{"formula": "Cu2ZnGeTe4", "sg": "I-4", "case": "Cr on Zn's site", "xc": "ML-HSE", "remark": "further charges may be stable", "trap level E_t − E_v (0/-) [eV]": 0.4}
{"formula": "Hf3ZrO8", "sg": "I-42m", "case": "Al on Hf's site", "xc": "ML-HSE", "remark": "further charges may be stable", "trap level E_t − E_v (0/-) [eV]": 0.9}
{"formula": "As₄BeIn₂Sr", "sg": "#217", "case": "As self-interstitial (Asᵢ)", "xc": "ML-r2SCAN with HSE06 band edges", "remark": "further charges may be stable", "trap level E_t − E_v (0/-) [eV]": 0.4}
{"formula": "ordered Ga₀.₅Al₀.₅P", "sg": "#160", "case": "Fe substitutional on Ga (Fe(Ga))", "xc": "ML-DD-RSH-CAM", "remark": "further charges may be stable", "trap level E_t − E_v (0/-) [eV]": 1.0}
{"formula": "O₅SrTi₂", "sg": "#14", "case": "Ti self-interstitial (Tiᵢ)", "xc": "ML-HSE", "remark": "further charges may be stable", "trap level E_t − E_v (0/-) [eV]": 4.4}
{"formula": "GeO₆Te₂", "sg": "#14", "case": "interstitial H atom (Hᵢ)", "xc": "ML-DD-RSH-CAM", "remark": "further charges may be stable", "trap level E_t − E_v (0/-) [eV]": 5.3}
{"formula": "Cu₃GaIn₂Se₆", "sg": "#5", "case": "Mg substitutional on In (Mg(In))", "xc": "ML-HSE", "remark": "further charges may be stable", "trap level E_t − E_v (0/-) [eV]": 0.0}
{"formula": "AlVO4", "sg": "I-4", "case": "Mg on Al's site", "xc": "ML-DD-RSH-CAM", "remark": "further charges may be stable", "trap level E_t − E_v (0/-) [eV]": 3.1}
{"formula": "MoN₃Y", "sg": "#15", "case": "vanadium substitutional on Mo", "xc": "ML-r2SCAN with HSE06 band edges", "remark": "further charges may be stable", "trap level E_t − E_v (0/-) [eV]": 0.8}
{"formula": "As₄In₂MgSn", "sg": "#121", "case": "W substitutional on As (W(As))", "xc": "ML-HSE", "remark": "further charges may be stable", "trap level E_t − E_v (0/-) [eV]": 0.7}
{"formula": "Sr3AlN3", "sg": "P63/m", "case": "N on Sr's site", "xc": "ML-HSE", "remark": "further charges may be stable", "trap level E_t − E_v (0/-) [eV]": 1.3}
{"formula": "Ga₂Se₃", "sg": "#9", "case": "P substitutional on Se (P(Se))", "xc": "ML-r2SCAN with HSE06 band edges", "remark": "further charges may be stable", "trap level E_t − E_v (0/-) [eV]": 0.4}
{"formula": "AgAlS2", "sg": "I-42d", "case": "interstitial Al", "xc": "ML-r2SCAN with HSE06 band edges", "remark": "further charges may be stable", "trap level E_t − E_v (0/-) [eV]": 2.8}
{"formula": "FMoO₄Tm", "sg": "#12", "case": "N substitutional on O (N(O))", "xc": "ML-r2SCAN with HSE06 band edges", "remark": "further charges may be stable; 4f levels left out", "trap level E_t − E_v (0/-) [eV]": 2.5}
{"formula": "ScSb7Te12", "sg": "C2/m", "case": "Sc vacancy", "xc": "ML-r2SCAN+rVV10 with HSE06 band edges", "remark": "further charges may be stable", "trap level E_t − E_v (0/-) [eV]": 0.0}
{"formula": "La₂O₁₀RaSi₃", "sg": "#2", "case": "Mg substitutional on La (Mg(La))", "xc": "ML-HSE", "remark": "further charges may be stable", "trap level E_t − E_v (0/-) [eV]": 0.9}
{"formula": "orthorhombic O₁₂P₂WZr₂", "case": "Ti substitutional on Zr (Ti(Zr))", "xc": "ML-HSE", "remark": "further charges may be stable", "trap level E_t − E_v (0/-) [eV]": 4.2}
{"formula": "AsGeInO₆", "sg": "#102", "case": "C substitutional on O (C(O))", "xc": "ML-DD-RSH-CAM", "remark": "further charges may be stable", "trap level E_t − E_v (0/-) [eV]": 3.5}
{"formula": "AgCd2AlTe4", "sg": "I-42m", "case": "Nb on Ag's site", "xc": "ML-r2SCAN+rVV10 with HSE06 band edges", "remark": "further charges may be stable", "trap level E_t − E_v (0/-) [eV]": 1.8}
{"formula": "BiCu₂NdO₂Se₂", "sg": "#99", "case": "Bi monovacancy (V(Bi))", "xc": "ML-HSE", "remark": "further charges may be stable; 4f levels left out", "trap level E_t − E_v (0/-) [eV]": 0.0}
{"formula": "CaB4S7", "sg": "Pmn21", "case": "Be on B's site", "xc": "ML-HSE", "remark": "further charges may be stable", "trap level E_t − E_v (0/-) [eV]": 0.4}
{"formula": "Ag2CdSnTe4", "sg": "I-42m", "case": "N on Te's site", "xc": "ML-DD-RSH-CAM", "remark": "further charges may be stable", "trap level E_t − E_v (0/-) [eV]": 0.1}
{"formula": "As₂SiZn", "sg": "#122", "case": "Mg substitutional on Zn (Mg(Zn))", "xc": "ML-r2SCAN with HSE06 band edges", "remark": "further charges may be stable", "trap level E_t − E_v (0/-) [eV]": 2.0}
{"formula": "O₂Si", "sg": "#9", "case": "F substitutional on O (F(O))", "xc": "ML-r2SCAN with HSE06 band edges", "remark": "further charges may be stable", "trap level E_t − E_v (0/-) [eV]": 5.1}